Surrogate-model predictions

[estimated r2SCAN] rhombohedral LiTaO3, Sn in interstitial configuration carrying total charge +4: hopping barrier for long-range diffusion = 3.1 eV
[surrogate r2SCAN] InP (space group F-43m), interstitial Ge atom in the 0 charge state, zinc-blende: migration barrier = 0.77 eV
[ML-predicted r2SCAN] zinc-blende GaSb, Zr_Ga–V_Ga complex [+1]: diffusion barrier = 1.93 eV
[ML-predicted r2SCAN] SiC (space group F-43m), interstitial N in charge state -1, 3C: migration barrier = 2.36 eV